Surrogate-model predictions

B on Ga's site next to interstitial Co in β-Ga2O3 [C2/m] was studied in ML-hybrid DFT (HSE06), where its complex binding energy (isolated defects minus complex) for neutral pair from neutral constituents equals 0.6 eV.

Within estimated hybrid DFT (HSE06), the Mn(i)–Vac(Ti) pair in antiferrodistortive TiSrO3 is found to have a complex binding energy (isolated defects minus complex) for neutral pair from neutral constituents of 5.48 eV.

Within estimated hybrid DFT (HSE06), C on O's site next to F on O's site in α-SnO [P4/nmm] (remark: shallow levels aren't counted) is found to have an E(+/5+) - E_VBM of 0.02 eV.

Within ML-predicted hybrid DFT (HSE06), the F(i)–Re(Si) pair in alpha-quartz SiO2 is found to have a complex binding energy (isolated defects minus complex) for (Re(Si)-F(i))′′ from Re(Si)′ + F(i)′ of -0.24 eV.

Within surrogate hybrid DFT (HSE06), Ga on Zn's site next to W on In's site in InGaZnO4 [P2/m] (an ordered alloy) is found to have a complex binding energy (isolated defects minus complex) for (Ga(Zn)-W(In))^••• from Ga(Zn)^• + W(In)^•• of -0.62 eV.

Within ML-estimated hybrid DFT (HSE06), the P(Al)–Be(Al) pair in rhombohedral perovskite AlLaO3 is found to have a complex binding energy (isolated defects minus complex) for (Be(Al)-P(Al))^• from Be(Al)′ + P(Al)^•• of 0.45 eV.

The Li(i)–Re(W) pair in 2H-WSe2 was studied in estimated hybrid DFT (HSE06) (remark: shallow levels aren't counted), where its E(0/+) - E_VBM equals 0.91 eV.

Within estimated hybrid DFT (HSE06), the Vac(Ge)–Bi(Ge) pair in zinc-blende SiGe [No. 216] (ordered alloy phase) (remark: shallow levels aren't counted) is found to have an E(-/0) - E_VBM of 0.41 eV.

Interstitial Fe (Fe(i)) diffusion in 4H-SiC (charge state +1) was studied in estimated DFT (r2SCAN), where its migration barrier equals 2.35 eV.

The Sc(Hf)–As(O) pair in monoclinic HfO2 was studied in estimated hybrid DFT (HSE06), where its complex binding energy (isolated defects minus complex) for neutral pair from neutral constituents equals 2.5 eV.

Within surrogate DFT (r2SCAN), C migration by the vacancy mechanism in MgO [Fm-3m] (rock-salt, on Mg's site, paired with a vacancy of Mg, charge -2) is found to have a migration barrier of 2.46 eV.

Within ML-predicted hybrid DFT (HSE06), the N(i)–Vac(O) pair in monoclinic ZrHfO4 [No. 7] (ordered alloy phase) (remark: shallow levels aren't counted) is found to have an E(0/+) - E_VBM of 4.06 eV.

Within ML-hybrid DFT (HSE06), the Vac(Al)–S(O) pair in alpha-Al2O3 [No. 167] (remark: shallow levels aren't counted) is found to have an E(4+/5+) - E_VBM of 0.08 eV.

Within ML-predicted hybrid DFT (HSE06), the Sb(C)–Pt(C) pair in cubic C [No. 227] is found to have a complex binding energy (isolated defects minus complex) for (Pt(C)-Sb(C))^• from Pt(C)^× + Sb(C)^• of 0.36 eV.

Within ML-predicted hybrid DFT (HSE06), migration of the N(F)–Vac(F) pair in orthorhombic YF3 (charge state -1) is found to have a migration barrier of 0.86 eV.

Li on Ga's site next to a vacancy of As in CuAu-I ordered InGaAs2 [P-4m2] (an ordered alloy) was studied in estimated hybrid DFT (HSE06) (remark: shallow levels aren't counted), where its E(-/+) - E_VBM equals 0.11 eV.